NaCrSnO4 (Pmc21) by ML-PBEsol → enthalpy of formation -1.85 eV per atom
Nb(110) on top of BeO2H2(011) by ML-r²SCAN+rVV10 with HSE06 band edges (remark: this method failed a lab check) → electron barrier height 2.32 eV
amorphous iron-hafnium-boron (50 at.% Fe, 36 at.% Hf and 14 at.% B) by ML-r2SCAN (remark: a learned potential made the glass; the modulus is about 15% above a fully relaxed glass's) → E-modulus 122 GPa
TiNb3O6(10-11) deposited on Y2SiO5(11-1) by ML-r²SCAN+rVV10 with HSE06 band edges → hole barrier from the film into the substrate 3.03 eV
In9Sb3Te4Se8 (Pmn21), neutral In vacancy, In-rich by ML-r2SCAN → formation energy E_f 1.85 eV
Zr(0001)/Zn2SnO4(100) [spinel (110)] by ML-r²SCAN+rVV10 (remark: this method failed a lab check) → work of separation 4.23 J m-2
Ru host with Mg solute at T = 400 K by ML-r2SCAN → GB segregation free energy -0.60 eV
(01-12) H2Mg4NiO6 surface (R-3m) by ML-r2SCAN → ionization potential 4.08 eV
(0001) Mg2MnSn2 surface (P-3m1) by ML-r2SCAN → surface energy per unit area 0.50 J m-2
amorphous cobalt-silicon-phosphorus (63 at.% Co, 24 at.% Si and 13 at.% P) by ML-r2SCAN (remark: a learned potential made the glass; the modulus is about 15% above a fully relaxed glass's) → E-modulus 187 GPa
β-Al0.25In0.25Ga1.5O3–β-(In0.125Ga0.875)2O3 heterointerface (substrate: β-AlGaO3(010)) by an ML model of a dielectric-dependent hybrid+SOC (remark: this method failed a lab check) → electron barrier from the first layer into the second layer -0.24 eV
Cu2GeO7Sm2 (P-42_1m) by ML-r2SCAN → optical dielectric constant 4.41
amorphous Al2O3–PtHf interface, with 7 interfacial O atoms per nm² by ML-r2SCAN (remark: a learned potential made the glass; this method failed a lab check) → effective work function 4.31 eV
SnFe2(SbO4)2(OH)2 (C2/m) by ML-r²SCAN+U (remark: without LO-TO splitting) → top zone-centre optical mode 3208 cm-1
AsNaS2Sc2 (Cmmm) by ML-r2SCAN → shear modulus G 45.9 GPa
Ba2Sb6Si (C2/c) by ML-r²SCAN+rVV10 → εs 22.0
P-4m2 AlGaAs2(112) [zincblende (110)] on R-3 La4Ti3O12(01-12) by ML-r²SCAN+rVV10 with HSE06 band edges → hole barrier from the film into the substrate 3.11 eV
FrVTeO6 (Imma) by ML-evGW0 → estimated bandgap energy 3.42 eV
amorphous Hf93Mo4Al3 oxide by ML-r²SCAN+rVV10 (remark: a learned potential made the glass) → dens. 9.16 g/cm³
La2NiO6Si (Pca2_1) by ML-r²SCAN+U → estimated bandgap energy 3.48 eV
Ba12CuInNiZn (Cm) by ML-r2SCAN → enthalpy of formation -0.06 eV per atom
(120) GeK2Te4 surface (Pnma) by ML-r2SCAN → ionization potential 4.39 eV
FeTe8V3 (P-6m2) by ML-r²SCAN+rVV10 → enthalpy of formation -0.32 eV per atom
(110) Cu3Fe4O12Yb surface (Im-3) by ML-r2SCAN → surface energy per unit area 1.32 J m-2